# Surrogate-model predictions

compound, symmetry, case, method, remark, result
ZnNb4Se8, P63/mmc, -, ML-r2SCAN+rVV10, -, energy of formation -0.96 eV/atom
TiPbTeO₆, "P312, No. 149", -, ML-r²SCAN, -, electronic permittivity by r2SCAN 4.73
In₂MgHF₁₁, "P2₁/c, No. 14", -, ML-r2SCAN+rVV10, -, hole mass 19.4 m_e
Sr2La2RuNbV2O12, Pc, -, ML-r2SCAN+U, -, shear modulus 81 GPa
MgZnBeS3, P31m, "(10-10) surface, from the bulk band edges", ML-r2SCAN+rVV10, -, ionization energy 6.39 eV
Th₂N₂S, "I4/mmm, No. 139", "(103)-oriented surface, from the bulk band edges", ML-HSE06, -, ionization energy 4.47 eV
PtBiN₄, "Pna2₁, No. 33", -, ML-r2SCAN+rVV10, -, energy of formation 0.26 eV/atom
"interface of Sr₀.₅Pb₀.₅TiO₃ with K₀.₅Ag₀.₅Ta₀.₂₅Nb₀.₇₅O₃, pseudomorphic on KTaO₃(001)", -, -, an ML model of a dielectric-dependent hybrid+SOC, this method failed a lab check, electron barrier from the first layer into the second -0.47 eV
Ga32As8P23N, I222, -, ML-r²SCAN, -, estimated band gap 1.28 eV
CuV4S8, F-43m, -, ML-r2SCAN+rVV10, -, shear modulus 39.1 GPa
YSb/GaN(10-10), -, -, ML-r2SCAN with HSE06 band edges, this method failed a lab check, electron barrier 0.89 eV
calcium zirconate, "R-3, No. 148", -, ML-r²SCAN, -, mean electron mass 2.71 m_e